Calculated results with some random noise added

{"formula": "monoclinic ZrO2", "case": "Al on Zr's site next to Mg on Zr's site", "xc": "approximate HSE06", "remark": "the host may rearrange around Al_Zr–Mg_Zr(+2); the host may rearrange around Al_Zr–Mg_Zr(+1)", "+2/+1 level below the conduction band minimum [eV]": 4.7}
{"formula": "sapphire (Al2O3)", "case": "Ga_Al-Zr_Al complex", "xc": "approximate HSE06", "transition level below conduction band (+1/-1) [eV]": 1.95}
{"formula": "wurtzite AlN", "case": "Si_Al substitutional defect in the first coordination shell of the B-on-Al substitution", "xc": "approximate HSE06", "distance of the +1/0 level below the conduction band [eV]": 0.18}
{"formula": "monoclinic HfO2", "case": "N atom occupying an O site paired with substitutional Sn on the Hf sublattice", "xc": "approximate HSE06", "remark": "the host may rearrange around N_O–Sn_Hf(+5)", "charge transition level (+5/+4) below the conduction band minimum [eV]": 5.69}